Estimates, from a fitted model

Columns: ML-estimated shear modulus [gigapascals]; ML-estimated bulk modulus [GPa]; ML-estimated formation enthalpy [eV per atom]; ML-estimated total thermal conductivity [W/(m K)]
Ba0.42Sn6.12Sb5.88Ni4 | 45.3 86 -0.27 22
CrLiGe | 40.0 61 -0.24 4.5
Ti2Rh | 47.6 168 -0.55 22
B12Pb | 146 181 0.01 35
GaCoNi | 66 174 -0.29 20
ZrMn3Cd3Te8 | 16.5 34.6 -0.58 0.9
PtBr | 11.3 29.7 -0.21 9
Mn2Fe1.43Co0.57P2 | 94 150 -0.56 3.9
SmPdC2 | 67 137 -0.41 12
AgAlSi3O8 | 36.7 77 -2.9 2.1
Ti2PtN | 106 237 -1.3 19
KNbSiO5 | 53 82 -2.9 2.2
Sr4Al6Se12Te | 18.7 37.7 -1.5 0.9
AlF2 | 21.0 33.3 -3.2 4.7